Estimates for ideal, clean interfaces

At the ML-predicted r2SCAN+rVV10 level, Pm-3m HoTl(111) on Pm-3m NbIr3(111) shows a W_sep of 3.6 J/m^2.
At the ML-predicted r2SCAN+rVV10 level, a film of ZrTe2(0001) (P-3m1) on Ru(0001) (P6_3/mmc) shows a W_sep of 1.5 J/m^2.
At the ML-predicted r2SCAN+rVV10 level, a film of Nb3Te(111) (Pm-3n) on DyH2(111) (Fm-3m) shows a W_sep of 2.2 J/m^2.
According to ML-predicted r2SCAN+rVV10, Cmcm ZrSi2(021) on P-6m2 NbN(10-12) has a W_sep of 3.2 J/m^2.
According to ML-predicted r2SCAN+rVV10, a film of TiTc(110) (Pm-3m) on Be(10-11) (P6_3/mmc) has a W_sep of 4.3 J/m^2.
At the ML-predicted r2SCAN+rVV10 level, Ta(110) on LaAlO3(10−10) (rhombohedral perovskite structure) (remark: this method failed a lab check: a work of adhesion's change between two substrates) shows a W_sep of 1.9 J/m^2.
According to ML-predicted r2SCAN+rVV10, a film of BaNbO3(110) (Pm-3m) on NiAl(110) (Pm-3m) has a W_sep of 1.5 J/m^2.
At the ML-predicted r2SCAN+rVV10 level, a film of NdTe(100) (Fm-3m) on YOF(0001) (R-3m) (remark: this method failed a lab check: work of separation) shows a W_sep of 0.5 J/m^2.